Machine-learning estimates, not calculations

surrogate r²SCAN+rVV10 run on WO3(001) covered by MoSi2(110) (remark: this method failed a lab check: work of separation) finished: W_sep = 1.26 J/m2
surrogate r²SCAN+rVV10 run on I4/mmm Rb2CaH4(001) on F-43m GaSb(100) finished: W_sep = 0.56 J/m2
surrogate r²SCAN+rVV10 run on La(001) on Mo-terminated MoB2(0001) (remark: this method has passed no lab check, and failed one on pairs that react) finished: W_sep = 2.76 J/m2
surrogate r²SCAN+rVV10 run on PbTe(100) covered by Nb2GaC(10-10) (remark: this method failed a lab check: work of separation) finished: W_sep = 0.91 J/m2
surrogate r²SCAN+rVV10 run on Ir2Si(001) covered by Fe(100) finished: W_sep = 3.78 J/m2
surrogate r²SCAN+rVV10 run on P-3m1 TiSe2(0001) on P63/mmc Nb2AlC(0001) finished: W_sep = 2.67 J/m2
surrogate r²SCAN+rVV10 run on CaSb2O6(11-20) covered by CuSe2(001) (remark: this method failed a lab check: work of separation) finished: W_sep = 0.72 J/m2
surrogate r²SCAN+rVV10 run on CoGa(110) covered by ScPd3(111) finished: W_sep = 3.33 J/m2
surrogate r²SCAN+rVV10 run on cubic ZnS(110) covered by LaMg(110) (remark: this method failed a lab check: work of separation) finished: W_sep = 1.78 J/m2
surrogate r²SCAN+rVV10 run on CaO(100) covered by CdGeAs2(110) finished: W_sep = 0.5 J/m2
surrogate r²SCAN+rVV10 run on Pmmn Cu3Sn(021) on P21/m MoTe2(001) finished: W_sep = 0.71 J/m2
surrogate r²SCAN+rVV10 run on CdP2(010) covered by MgAu(100) (remark: this method failed a lab check: work of separation) finished: W_sep = 1.23 J/m2
surrogate r²SCAN+rVV10 run on V3Ge(100) covered by V2B3(010) finished: W_sep = 4.96 J/m2
surrogate r²SCAN+rVV10 run on R3m MoS2(0001) on R-3m RbSmSe2(0001) finished: W_sep = 0.3 J/m2
surrogate r²SCAN+rVV10 run on W2B(001) covered by CoGe(110) finished: W_sep = 5.11 J/m2
surrogate r²SCAN+rVV10 run on Sr2GeSe4(100) covered by SmRh(110) (remark: this method failed a lab check: work of separation) finished: W_sep = 1.33 J/m2
surrogate r²SCAN+rVV10 run on TaAs(103) covered by WC(10-11) finished: W_sep = 2.92 J/m2
surrogate r²SCAN+rVV10 run on Im-3m Cr(111) on I4/mcm CuAl2(110) finished: W_sep = 3.24 J/m2
surrogate r²SCAN+rVV10 run on Pt2Si3(0001) covered by ThTe(100) finished: W_sep = 3.92 J/m2
surrogate r²SCAN+rVV10 run on HfSiS(001) covered by Na(111) finished: W_sep = 0.61 J/m2
surrogate r²SCAN+rVV10 run on RbF(100) covered by CdTe(110) finished: W_sep = 0.24 J/m2
surrogate r²SCAN+rVV10 run on NiSb(10-10) covered by TiSi2(021) (Cmcm) finished: W_sep = 1.74 J/m2
surrogate r²SCAN+rVV10 run on ScB12(111) covered by CuSe2(101) finished: W_sep = 1.99 J/m2
surrogate r²SCAN+rVV10 run on hexagonal CdS(10-10) covered by Pd7Se4(010) (remark: this method failed a lab check: work of separation) finished: W_sep = 1.06 J/m2